# ML estimates for known or invented materials

[ML-r2SCAN] copper ruthenium phosphide Cu5RuP (No. 123): ρλ = 13.2 ×10⁻¹⁶ Ω m²
[ML-r2SCAN] La2Cu2Sn (P4/mbm): predicted band gap with SOC = 0.00 eV
[ML-r2SCAN+rVV10] TiUSb2O10 (No. 70): magnetic moment = 0.000 μB per atom
[ML-r2SCAN] intermetallic SrIrIn5 (No. 123): interband imaginary permittivity ε″ at 0.5 eV = 39.7
[ML-r2SCAN] terbium palladium nitride Tb3Pd4N4 (No. 107): interband ε2 averaged over 800–2500 nm = 14.5
[ML-r2SCAN] Au9Pt15Cu3In4Al (No. 160): lateral contraction ratio ν = 0.394
[ML-r2SCAN+rVV10] Ca3Cd3Sb2P2 (Pnma): electron effective mass mn* (density of states) = 0.42 m_e
[ML-r2SCAN+rVV10] C22H20N2O8 (No. 2): magnetic moment = 0.001 μB per atom
[ML-r2SCAN with HSE06 band edges] film of Be4B on Si (001), with As segregation (remark: this method failed a lab check): p-type barrier height = 0.89 eV
[ML-r2SCAN] intermetallic Pt4Cu5Ag (No. 123): maximum plasma frequency = 6.68 eV
[ML-r2SCAN] K4Zr5O12 (P-3m1): E_bind of the hole polaron = 324 meV
[ML-r2SCAN+U] Ni2CdZn6Ta6O24 (No. 122): VB1–VB2 splitting in the spin channel of the VBM = 0.016 eV